Within ML-r2SCAN, PdGaAl (Pnma) is found to have a bulk modulus divided by modulus of rigidity of 3.42.
catamarcaite (Cu$_{6}$GeWS$_{8}$) was studied in ML-r2SCAN, where its bulk modulus divided by modulus of rigidity equals 2.30.
Within ML-r2SCAN, ScZr2Al10 (Cmcm) is found to have a bulk modulus divided by modulus of rigidity of 1.47.
SnMnF4 (Pnc2) was studied in ML-r2SCAN+U, where its bulk modulus divided by modulus of rigidity equals 2.31.